Rough figures, taken from calculations and perturbed at random.

Within the approximate r2SCAN meta-GGA approximation, the (2−/−) thermodynamic transition level above the valence band edge for a tungsten divacancy (VW–VW) in tungstenite (WS₂) (P6₃/mmc) (remark: v_W–v_W(-2) may not be converged; the host may rearrange around v_W–v_W(-1)) takes the value about 0.86 eV.
The approximate HSE06 hybrid DFT value of the (−/0) thermodynamic transition level above the valence band edge for a defect pair of a zirconium substitutional on silicon and a zirconium substitutional on silicon (ZrSi–ZrSi) in quartz (SiO₂) (P3₂21) is 6.4 eV.
The approximate r2SCAN meta-GGA data give the (2−/−) thermodynamic transition level above the valence band edge for a defect pair of a nitrogen substitutional on oxygen and a vacancy on the oxygen sublattice (NO–VO) in monoclinic HfO₂ as about 4.88 eV.
Within the approximate r2SCAN meta-GGA approximation, the (+/2+) thermodynamic transition level above the valence band edge for a defect pair of an aluminum substitutional on titanium and a niobium substitutional on titanium (AlTi–NbTi) in anatase TiO₂ (I4₁/amd) (remark: the host may rearrange around Al_Ti–Nb_Ti(+2)) takes the value about -0.23 eV.
With the approximate HSE06 hybrid DFT functional, the (4+/6+) thermodynamic transition level above the valence band edge for a defect pair of a nitrogen substitutional on oxygen and a nitrogen substitutional on oxygen (NO–NO) in baddeleyite (ZrO₂) (remark: N_O–N_O(+6) may not be converged) works out to 0.69 eV.
In approximate r2SCAN meta-GGA, the (−/0) thermodynamic transition level above the valence band edge associated with a hafnium substitutional on aluminum (HfAl) in α-Al₂O₃ is about 7.32 eV.
[approximate r2SCAN meta-GGA] The (+/2+) thermodynamic transition level above the valence band edge for a defect pair of a vacancy on the scandium sublattice and the hydrogen interstitial (V_Sc–Hᵢ) in cubic Sc₂O₃ (Ia-3) (remark: the host may rearrange around v_Sc–H_i(+2); the host may rearrange around v_Sc–H_i(+1)) is about 0.2 eV.
